# Neural-network predictions for materials that may not exist (not first-principles results)

Crystal, Theory, Remark, Schottky barrier to the conduction band [eV]
orthorhombic Sr2SnS4 (010) with a bcc Nb (110) overlayer, ML-r²SCAN+rVV10 with HSE06 band edges, this method failed a lab check, 0.88
"P-3m1 PtSe2(0001) on Fm-3m MgO(100), fit 2", ML-r²SCAN+rVV10 with HSE06 band edges, this method failed a lab check, 4.94
"cubic GaAs (100) with a hexagonal MnSb (10-10) overlayer, lattice match 2", ML-r²SCAN+rVV10 with HSE06 band edges, this method failed a lab check, 0.87
rock-salt MgO (100) with a hexagonal PtSb (10-11) overlayer, ML-r²SCAN+rVV10 with HSE06 band edges, this method failed a lab check, 3.98
"tetragonal AgGaSe2 (103) with a hexagonal NbN (10-11) overlayer, lattice match 2", ML-r²SCAN+rVV10 with HSE06 band edges, this method failed a lab check, 0.31
orthorhombic Si2N2O (100) with a δ-NbN (100) overlayer, ML-r²SCAN+rVV10 with HSE06 band edges, this method failed a lab check, 3.71
P63/mmc C(0001) on F-43m GaP(110), ML-r²SCAN+rVV10 with HSE06 band edges, this method failed a lab check, 1.07
"orthorhombic ZnSiN2 (010) with a tetragonal CoGa3 (001) overlayer, lattice match 2", ML-r²SCAN+rVV10 with HSE06 band edges, this method failed a lab check, 2.39
monoclinic YNbO4 (010) with a bcc Na (100) overlayer, ML-r²SCAN+rVV10 with HSE06 band edges, this method failed a lab check, 0.28
P63/mmc Sm(0001) on P-4m2 AlInAs2(100) [zincblende (110)], ML-r²SCAN+rVV10 with HSE06 band edges, this method failed a lab check; 4f levels left out, 0.49
cubic AlP (110) with an orthorhombic NiGe (001) overlayer, ML-r²SCAN+rVV10 with HSE06 band edges, this method failed a lab check, 0.85
"I41md NbAs(101) on Fm-3m CaO(100), fit 2", ML-r²SCAN+rVV10 with HSE06 band edges, this method failed a lab check, 2.17
Fm-3m HfC(100) on Immm Sr2PdO3(001), ML-r²SCAN+rVV10 with HSE06 band edges, this method failed a lab check, 0.54
tetragonal SrS2 (100) with a MAX-phase Ti2AlN (0001) overlayer, ML-r²SCAN+rVV10 with HSE06 band edges, this method failed a lab check, 1.47
orthorhombic Al2TiO5 (011) with a cubic CoSi (111) overlayer, ML-r²SCAN+rVV10 with HSE06 band edges, this method failed a lab check, 0.87
orthorhombic BaPdS2 (010) with a cubic La (100) overlayer, ML-r²SCAN+rVV10 with HSE06 band edges, this method failed a lab check, -0.05
tetragonal CdZnTe2 (001) [zincblende (100)] with a delafossite PtCoO2 (01-12) overlayer, ML-r²SCAN+rVV10 with HSE06 band edges, this method failed a lab check, 1.04
orthorhombic PbCl2 (001) with a tetragonal Nb5Ge3 (211) overlayer, ML-r²SCAN+rVV10 with HSE06 band edges, this method failed a lab check, 0.86
Im-3m Fe(100) on P63/mmc SrCuAs(10-10), ML-r²SCAN+rVV10 with HSE06 band edges, this method failed a lab check, 0.60
TiO2 (100) (P42/mnm) with a tetragonal Mo2B (001) overlayer, ML-r²SCAN+rVV10 with HSE06 band edges, this method failed a lab check, 0.53
hexagonal GaN (10-10) with a δ-Ni2Si (001) overlayer, ML-r²SCAN+rVV10 with HSE06 band edges, this method failed a lab check, 1.16
rhombohedral InGaZnO4 (11-20) with a cubic YP (100) overlayer, ML-r²SCAN+rVV10 with HSE06 band edges, this method failed a lab check, 0.14
Pmn21 WTe2(001) on Fm-3m PbS(100), ML-r²SCAN+rVV10 with HSE06 band edges, this method failed a lab check, 0.44
rhombohedral GaF3 (01-12) with a L10 MnPt (101) overlayer, ML-r²SCAN+rVV10 with HSE06 band edges, this method failed a lab check, 1.94
hexagonal K3Sb (10-10) with a hexagonal Hf (0001) overlayer, ML-r²SCAN+rVV10 with HSE06 band edges, this method failed a lab check, -0.05
hexagonal SrCuAs (0001) with an orthorhombic NiSi (111) overlayer, ML-r²SCAN+rVV10 with HSE06 band edges, this method failed a lab check, 0.73
orthorhombic AlGaN2 (100) [wurtzite (11-20)] with an orthorhombic Ag3Sn (001) overlayer, ML-r²SCAN+rVV10 with HSE06 band edges, this method failed a lab check, 2.00
monoclinic ScNbO4 (010) with a tetragonal MoO2 (100) overlayer, ML-r²SCAN+rVV10 with HSE06 band edges, this method failed a lab check, 1.99
skutterudite IrSb3 (110) with a tetragonal VNi3 (001) overlayer, ML-r²SCAN+rVV10 with HSE06 band edges, this method failed a lab check, 0.73
cubic CdTe (110) with a hexagonal Cr2AlC (0001) overlayer, ML-r²SCAN+rVV10 with HSE06 band edges, this method failed a lab check, -0.14
loellingite FeAs2 (101) with a cubic HoTe (100) overlayer, ML-r²SCAN+rVV10 with HSE06 band edges, this method failed a lab check; 4f levels left out, 0.82
cubic Y2O3 (110) with a L10 MnPt (110) overlayer, ML-r²SCAN+rVV10 with HSE06 band edges, this method failed a lab check, 1.99